Properties predicted by machine learning for known or invented materials (not simulated directly):

Compound	Symmetry	Functional	Result
K6Ni3MnSb2O12	P2	ML-r²SCAN+U	volume 13.5 Å³/atom
ZnSnF6(11-20)/Th3N4(0001) interface	-	ML-r²SCAN+rVV10	shortest distance across 2.00 Å